HfNbAsO<sub>6</sub> (space group No. 102) by ML-r2SCAN+U → hole mass 1.91 m_0
K<sub>2</sub>Pu<sub>3</sub>O<sub>8</sub>(TeO<sub>3</sub>)<sub>2</sub> (space group No. 2) by ML-DFT (r2SCAN) → hole mass 7.6 m_0
H<sub>24</sub>RuC<sub>28</sub>O<sub>20</sub> (space group No. 81) by ML-r2SCAN+rVV10 → hole mass 21.1 m_0
TlCe(SO<sub>4</sub>)<sub>2</sub> (space group No. 166) by ML-r2SCAN+U → hole mass 42 m_0